A fitted model's guesses for known or invented materials (not simulated directly).

[ML-r²SCAN+rVV10 and r²SCAN] NpH4Br8O6 (P-1): polaron binding energy for holes = 152 meV
[ML-r2SCAN] rhombohedral PdCr3K3O8 (R-3m, No. 166): m*_DOS (electrons) = 2.9 m_0
[ML-r2SCAN] rhombohedral ScZn3As3 (R-3, No. 148): estimated smallest direct gap = 0.92 eV
[ML-r2SCAN] La2Si2O7 (P21/m): conduction-band polaron binding energy = 308 meV